Estimated by a model fitted to DFT

| formula | method | remark | W_sep [J m-2] |
|---|---|---|---|
| Zn(0001) on LiYF4(112) (scheelite structure) | ML-predicted r2SCAN+rVV10 | this method failed a lab check: a work of adhesion's change between two substrates | 0.27 |
| InSb(111)A [F-43m] covered by K2SiF6(111) [Fm-3m] | ML-predicted r2SCAN+rVV10 | - | 0.23 |
| GeTe(111) [Fm-3m] covered by InSe(0001) [P6_3/mmc] | ML-predicted r2SCAN+rVV10 | - | 0.38 |
| Mo(110)/tungsten carbide-structured MoC(10−11) | ML-predicted r2SCAN+rVV10 | this method has passed no lab check, and failed one on pairs that react | 4.53 |
| SrF2(111) [Fm-3m] covered by HfO2(001) [P4_2/nmc] | ML-predicted r2SCAN+rVV10 | - | 1.43 |
| InF3(01-12) [R-3c] covered by BaMg2P2(0001) [P-3m1] | ML-predicted r2SCAN+rVV10 | - | 1.26 |
| Bi2O2Te(101) [I4/mmm] covered by RhTe(10-10) [P6_3/mmc] | ML-predicted r2SCAN+rVV10 | this method failed a lab check: work of separation | 0.34 |
| La2O3(0001) [P-3m1] covered by Ac2O3(0001) [P-3m1] | ML-predicted r2SCAN+rVV10 | - | 1.88 |
| YAlO3(110) [Pnma] covered by ZnTiO3(0001) [R-3] | ML-predicted r2SCAN+rVV10 | - | 1.78 |
| Ni(111)/litharge-structured PbO(001) | ML-predicted r2SCAN+rVV10 | this method failed a lab check: a work of adhesion's change between two substrates | 1.13 |
| CaGe2O5(100) [P-1] covered by LaZn5(10-10) [P6/mmm] | ML-predicted r2SCAN+rVV10 | this method failed a lab check: work of separation | 1.17 |
| P213 PdGa(110) on P-6m2 TaN(10-11) | ML-predicted r2SCAN+rVV10 | - | 3.68 |
| Ti2N(110) [P4_2/mnm] covered by NbB(001) [Cmcm] | ML-predicted r2SCAN+rVV10 | - | 4.5 |
| Ru2B3(10-12) [P6_3/mmc] covered by MnAl(001) [P4/mmm] | ML-predicted r2SCAN+rVV10 | - | 4.62 |
| Ta2GaC(0001) [P6_3/mmc] covered by Zr5Al3C(0001) [P6_3/mcm] | ML-predicted r2SCAN+rVV10 | - | 4.54 |
| Er(0001) [P6_3/mmc] covered by NbAs(101) [I4_1md] | ML-predicted r2SCAN+rVV10 | - | 3.7 |
| Tl(0001)/CuAl2-structured Ni2B(101) | ML-predicted r2SCAN+rVV10 | this method has passed no lab check, and failed one on pairs that react | 2.11 |
| Sr(001)/zircon-structured YVO4(100) | ML-predicted r2SCAN+rVV10 | this method failed a lab check: a work of adhesion's change between two substrates | 1.1 |
| TaB(001) [Cmcm] covered by NdTe(100) [Fm-3m] | ML-predicted r2SCAN+rVV10 | - | 2.19 |
| HfSiO4(110) [I4_1/amd] covered by Mo3B2(100) [P4/mbm] | ML-predicted r2SCAN+rVV10 | this method failed a lab check: work of separation | 1.42 |
| LiF(100) [Fm-3m] covered by Na2S(111) [Fm-3m] | ML-predicted r2SCAN+rVV10 | - | 0.27 |
| Ta2C(0001) [P-3m1] covered by Mo2C(010) [Pbcn] | ML-predicted r2SCAN+rVV10 | - | 5.33 |
| P42/mnm RuO2(101) on Pnnm FeAs2(010) | ML-predicted r2SCAN+rVV10 | this method failed a lab check: work of separation | 1.36 |
| Pmn21 Cu2CdSiSe4(010) on I4/mmm CaO2(001) | ML-predicted r2SCAN+rVV10 | - | 0.32 |
| Ra(110) [Im-3m] covered by FeAl6(100) [Cmcm] | ML-predicted r2SCAN+rVV10 | - | 1.55 |
| BaCl2(001) [Pnma] covered by Mg3Sb2(10-11) [P-3m1] | ML-predicted r2SCAN+rVV10 | - | 0.64 |
| V3B2(100) [P4/mbm] covered by Ta2Ni(101) [I4/mcm] | ML-predicted r2SCAN+rVV10 | - | 5.63 |
| LaGaO3(110) [Pnma] covered by Bi2GeTe4(0001) [R-3m] | ML-predicted r2SCAN+rVV10 | - | 0.26 |
| ZnO(11-20) [P6_3mc] covered by LaRh2(110) [Fd-3m] | ML-predicted r2SCAN+rVV10 | this method failed a lab check: work of separation | 2.31 |
| P-3m1 La2O2Se(01-11) on R-3m RbSmSe2(10-11) | ML-predicted r2SCAN+rVV10 | - | 0.67 |
| ZrRh3(111) [Pm-3m] covered by TiSe2(0001) [P-3m1] | ML-predicted r2SCAN+rVV10 | - | 1.94 |
| NbAs(001) [I4_1md] covered by MoC(10-10) [P-6m2] | ML-predicted r2SCAN+rVV10 | - | 5.15 |